Estimated by a model fitted to DFT

| Crystal | Functional | Remark | Result |
|---|---|---|---|
| CrO2(110) [P4_2/mnm]/Nb2C(201) [Pnma] interface | ML-estimated r²SCAN+rVV10 | - | work of separation (WoS) 3.5 J m⁻² |
| PdGa(100) [P2_13]/Ni2Si(001) [Pnma] interface | ML-estimated r²SCAN+rVV10 | - | work of separation (WoS) 3.3 J m⁻² |
| Im-3m Fe(100) on C2/m Al2O3(100) | ML-estimated r²SCAN+rVV10 | this method failed a lab check: work of separation | work of separation (WoS) 1.5 J m⁻² |
| Zn2SnO4(100) [Imma] [spinel (110)]/SiB3(010) [Imma] interface | ML-estimated r²SCAN+rVV10 | - | work of separation (WoS) 3.2 J m⁻² |
| RuAl(100) [Pm-3m]/SrHfO3(010) [Pnma] interface | ML-estimated r²SCAN+rVV10 | this method failed a lab check: work of separation | work of separation (WoS) 3.1 J m⁻² |
| Sr2Nb2O7(010) [Cmc2_1]/YSF(10-10) [P6_3/mmc] interface | ML-estimated r²SCAN+rVV10 | - | work of separation (WoS) 0.5 J m⁻² |
| PtCoO2(0001) [R-3m]/YCu5(0001) [P6/mmm] interface | ML-estimated r²SCAN+rVV10 | - | work of separation (WoS) 6 J m⁻² |
| Ti3Ge(110) [I-4]/TiSi(110) [Pnma] interface | ML-estimated r²SCAN+rVV10 | - | work of separation (WoS) 3.1 J m⁻² |
| VB2(10-11) [P6/mmm]/Pt2Si(101) [I4/mmm] interface | ML-estimated r²SCAN+rVV10 | - | work of separation (WoS) 2.4 J m⁻² |
| ThTe(110) [Pm-3m]/LaSF(101) [P4/nmm] interface | ML-estimated r²SCAN+rVV10 | this method failed a lab check: work of separation | work of separation (WoS) 1.2 J m⁻² |
| F-43m BP(110) on R-3m TlSbTe2(0001) | ML-estimated r²SCAN+rVV10 | - | work of separation (WoS) 0.5 J m⁻² |
| NiSi(001) [Pnma]/Ni3Se2(01-12) [R32] interface | ML-estimated r²SCAN+rVV10 | - | work of separation (WoS) 2.1 J m⁻² |
| Cs2PtCl6(110) [Fm-3m]/As2S3(010) [P2_1/c] interface | ML-estimated r²SCAN+rVV10 | - | work of separation (WoS) 0.2 J m⁻² |
| R-3m Y2C(10-14) on P63/mmc BaAgSb(0001) | ML-estimated r²SCAN+rVV10 | this method failed a lab check: work of separation | work of separation (WoS) 0.5 J m⁻² |
| Ni3P(101) [I-4]/TlAgTe(001) [Pnma] interface | ML-estimated r²SCAN+rVV10 | this method failed a lab check: work of separation | work of separation (WoS) 1.6 J m⁻² |
| Tb(10-10) [P6_3/mmc]/WN(10-12) [P-6m2] interface | ML-estimated r²SCAN+rVV10 | - | work of separation (WoS) 4.3 J m⁻² |
| Cs2PbCl6(110) [Fm-3m]/ZrS3(001) [P2_1/m] interface | ML-estimated r²SCAN+rVV10 | - | work of separation (WoS) 0.2 J m⁻² |
| GaAs(100) [F-43m]/SrCeN2(10-14) [R-3m] interface | ML-estimated r²SCAN+rVV10 | - | work of separation (WoS) 1.3 J m⁻² |
| Co(10-11) [P6_3/mmc]/TiRu(100) [Pm-3m] interface | ML-estimated r²SCAN+rVV10 | - | work of separation (WoS) 4.8 J m⁻² |
| Ag(110) [Fm-3m]/NdScO3(001) [Pnma] interface | ML-estimated r²SCAN+rVV10 | this method failed a lab check: work of separation | work of separation (WoS) 1.1 J m⁻² |
| Cu2ZnGeS4(001) [I-42m]/Ba2OTe(001) [P4/nmm] interface | ML-estimated r²SCAN+rVV10 | - | work of separation (WoS) 1 J m⁻² |
| TaSe3(001) [P2_1/m]/MgAg(110) [Pm-3m] interface | ML-estimated r²SCAN+rVV10 | - | work of separation (WoS) 1.2 J m⁻² |
| NiSb(10-10) [P6_3/mmc]/CoSn2(101) [I4/mcm] interface | ML-estimated r²SCAN+rVV10 | - | work of separation (WoS) 1.3 J m⁻² |
| PtGe2(010) [Pnnm]/LaYO3(110) [Pnma] interface | ML-estimated r²SCAN+rVV10 | this method failed a lab check: work of separation | work of separation (WoS) 1.1 J m⁻² |
| Pb(001) on BaF2(111) (fluorite structure) | ML-estimated r²SCAN+rVV10 | this method failed a lab check: a work of adhesion's change between two substrates | interfacial cleavage energy 0.3 J m⁻² |
| Fm-3m ZrC(100) on R-3m NaInSe2(11-20) | ML-estimated r²SCAN+rVV10 | this method failed a lab check: work of separation | work of separation (WoS) 0.7 J m⁻² |
| Sr3GeO(001) [Pnma]/CsAu(110) [Pm-3m] interface | ML-estimated r²SCAN+rVV10 | - | work of separation (WoS) 0.7 J m⁻² |
| P63/mmc Mg(10-11) on R-3m Ti5Al2C3(0001) | ML-estimated r²SCAN+rVV10 | - | work of separation (WoS) 2.6 J m⁻² |
| TiSe(10-10) [P6_3/mmc]/ZnSiO3(010) [C2/c] interface | ML-estimated r²SCAN+rVV10 | this method failed a lab check: work of separation | work of separation (WoS) 0.7 J m⁻² |
| Cr(100) [Im-3m]/Th(110) [Fm-3m] interface | ML-estimated r²SCAN+rVV10 | - | work of separation (WoS) 2.4 J m⁻² |
| film of Zn(0001) on N-terminated Ta2N(−12−11) (ε-Fe2N type) | ML-estimated r²SCAN+rVV10 | this method has passed no lab check, and failed one on pairs that react | interfacial cleavage energy 2.1 J m⁻² |
| Sr2Nb2O7(010) [Cmc2_1]/RbHoS2(10-14) [R-3m] interface | ML-estimated r²SCAN+rVV10 | - | work of separation (WoS) 0.7 J m⁻² |